Surrogate-model predictions

ML-predicted HSE06 run on Al2O3, Cu_Al with a neighbouring V_Al [-4], corundum finished: migration barrier = 2.25 eV
estimated HSE06 run on wurtzite AlN, La in place of one Al atom next to a Fe atom at an interstitial site (remark: shallow levels aren't counted) finished: +2/+1 level relative to the VBM = 1.39 eV
surrogate HSE06 run on 4H-SiC, Sn substituting for Si next to the C monovacancy finished: binding energy (positive if they attract) (Sn_Si(0) + v_C(+2) → Sn_Si–v_C(+2)) = 1.32 eV
surrogate HSE06 run on monoclinic HfO2 (space group P21/c), Ca on Hf's site next to interstitial N finished: binding energy associated with Ca_Hf(-2) + N_i(+1) → Ca_Hf–N_i(-1) = 1.2 eV
ML-estimated HSE06 run on wurtzite GaN, substitutional Al on the Ga sublattice next to a Zr_Ga substitution finished: binding energy of the neutral pair = 0.01 eV